Machine-learning estimates for known or invented materials (not first-principles results)

When LaY9Sb14Ru3Rh (No. 129) is calculated with ML-r²SCAN+rVV10, the G is 39 GPa.
When YPdAgAu (F-43m) is calculated with ML-r2SCAN, the G is 22 GPa.
We ran ML-r2SCAN on Cr2Th3N6 (No. 139) and found that its G is 120 GPa.
We ran ML-r²SCAN+rVV10 on MgHf4O8 (No. 216) and found that its G is 60 GPa.
We ran ML-r²SCAN+rVV10 on Tl6Zr2S7 (No. 148) and found that its G is 15 GPa.
When SrIrGe3 (No. 107) is calculated with ML-r2SCAN, the G is 44 GPa.
We ran ML-r²SCAN+rVV10 on SrF·H2O (No. 8) and found that its G is 20 GPa.
When BaAg2Bi2O6 (No. 12) is calculated with ML-r2SCAN, the G is 16 GPa.
When NbPd14AuSe8 (No. 38) is calculated with ML-r²SCAN+rVV10, the G is 30 GPa.
We ran ML-r2SCAN on Zr2VPtN (No. 123) and found that its G is 102 GPa.
We ran ML-r2SCAN on Ca2Lu3N4 (No. 166) and found that its G is 38 GPa.
We ran ML-r2SCAN on SrHfPt2Al (I-4m2) and found that its G is 29 GPa.